Values estimated by a neural network (not calculations).

Within ML-r2SCAN, crystalline Ta3Pb on amorphous SiO2 (remark: a learned potential made the glass; this method failed a lab check) is found to have an effective work function of 4.10 eV.

Within ML-r2SCAN, a Sr3Cd/amorphous HfSiO4 stack (remark: a learned potential made the glass; this method failed a lab check) is found to have an effective work function of 3.64 eV.

Within ML-r2SCAN, a crystalline Ir3Tc/amorphous Al2O3 stack (remark: a learned potential made the glass; this method failed a lab check) is found to have an effective work function of 5.16 eV.

Within ML-r2SCAN, a crystalline Ni3Ir/amorphous Al2O3 stack (remark: a learned potential made the glass; this method failed a lab check) is found to have an effective work function of 4.99 eV.

a crystalline HfPdN2/amorphous HfO2 stack was studied in ML-r2SCAN (remark: a learned potential made the glass; this method failed a lab check), where its effective work function equals 4.16 eV.

Within ML-r2SCAN, Zr3Nb on amorphous HfSiO4 with 4.5 O/nm² between them (remark: a learned potential made the glass; this method failed a lab check) is found to have an effective work function of 3.97 eV.

a crystalline RuW/amorphous ZrO2 stack was studied in ML-r2SCAN (remark: a learned potential made the glass; this method failed a lab check), where its effective work function equals 4.14 eV.

largely disordered Ru3Lu on amorphous Al2O3 with 4.5 O/nm² between them was studied in ML-r2SCAN (remark: a learned potential made the glass; this method failed a lab check), where its effective work function equals 4.27 eV.

Within ML-r2SCAN, a Pt3Sr/amorphous ZrO2 stack (remark: a learned potential made the glass; this method failed a lab check) is found to have an effective work function of 4.00 eV.

Within ML-r2SCAN, a Lu3Ti/amorphous Al2O3 stack, with 7 O/nm² at the interface (remark: a learned potential made the glass; this method failed a lab check) is found to have an effective work function of 3.14 eV.

Within ML-r2SCAN, a crystalline Hf3TaN4/amorphous ZrO2 stack (remark: a learned potential made the glass; this method failed a lab check) is found to have an effective work function of 4.08 eV.

Within ML-r2SCAN, a Fe3Ba/amorphous Al2O3 stack (remark: a learned potential made the glass; this method failed a lab check) is found to have an effective work function of 3.33 eV.

Within ML-r2SCAN, a crystalline WSrN2/amorphous Al2O3 stack (remark: a learned potential made the glass; this method failed a lab check) is found to have an effective work function of 3.57 eV.

a largely disordered RuTl/amorphous ZrO2 stack, with 4.5 O/nm² at the interface was studied in ML-r2SCAN (remark: a learned potential made the glass; this method failed a lab check), where its effective work function equals 4.84 eV.

Within ML-r2SCAN, a MgTl/amorphous SiO2 stack (remark: a learned potential made the glass; this method failed a lab check) is found to have an effective work function of 3.57 eV.

a Pt3In/amorphous ZrO2 stack was studied in ML-r2SCAN (remark: a learned potential made the glass; this method failed a lab check), where its effective work function equals 4.72 eV.

Within ML-r2SCAN, Ta3Ba on amorphous HfSiO4 with 4.5 O/nm² between them (remark: a learned potential made the glass; this method failed a lab check) is found to have an effective work function of 3.59 eV.

a crystalline VN/amorphous Al2O3 stack, with 2 O/nm² at the interface was studied in ML-r2SCAN (remark: a learned potential made the glass; this method failed a lab check), where its effective work function equals 4.81 eV.

Within ML-r2SCAN, a largely disordered Ca3Al/amorphous SiO2 stack (remark: a learned potential made the glass; this method failed a lab check) is found to have an effective work function of 2.91 eV.

a Sb3Ba/amorphous ZrO2 stack, with 7 O/nm² at the interface was studied in ML-r2SCAN (remark: a learned potential made the glass; this method failed a lab check), where its effective work function equals 4.53 eV.

Within ML-r2SCAN, a crystalline Al3V/amorphous HfO2 stack (remark: a learned potential made the glass; this method failed a lab check) is found to have an effective work function of 3.58 eV.

a MoSr/amorphous HfSiO4 stack was studied in ML-r2SCAN (remark: a learned potential made the glass; this method failed a lab check), where its effective work function equals 3.67 eV.

Within ML-r2SCAN, Ag3Ba on amorphous SiO2 (remark: a learned potential made the glass; this method failed a lab check) is found to have an effective work function of 2.95 eV.

Within ML-r2SCAN, crystalline NiPt on amorphous ZrO2 with 4.5 O/nm² between them (remark: a learned potential made the glass; this method failed a lab check) is found to have an effective work function of 5.59 eV.